ML-DD-RSH-CAM gives a Te monovacancy (V(Te)) in Ag2CdSiTe2S2 [No. 5] (remark: further charges may be stable) a transition level above valence band (0/-1) of 1.35 eV.
ML-HSE06 + SOC gives a MgSe0.6875S0.3125/Mg0.9375Zn0.0625Se heterostructure, strained to ZnTe (001) (remark: this method failed a lab check) an electron barrier from the first layer into the second of -0.09 eV.
ML-r²SCAN+rVV10 predicts that amorphous Ge57S32Te11 (remark: a learned potential made the glass) has a density of 4.37 g/cm³.
ML-DFT (r2SCAN) predicts that AgVO3 [Pbcn] has an electronic permittivity by r2SCAN of 5.33.
ML-r²SCAN+rVV10 gives Te2H2Se2O9 [No. 14] a bulk modulus of 28.7 GPa.
ML-DFT (r2SCAN) gives Zn3Ir on amorphous HfO2 (remark: a learned potential made the glass; this method failed a lab check) an effective work function of 3.77 eV.
ML-r²SCAN+rVV10 with HSE06 band edges predicts that hexagonal Ru(0001) on top of monoclinic PbTi3O7(101) (remark: this method failed a lab check) has an electron barrier of 0.74 eV.
an ML model of a dielectric-dependent hybrid + SOC gives a KTaO3/LaScO3 heterostructure, strained to SrTiO3 (001) (remark: this method failed a lab check) a hole barrier from the first layer into the second of -0.29 eV.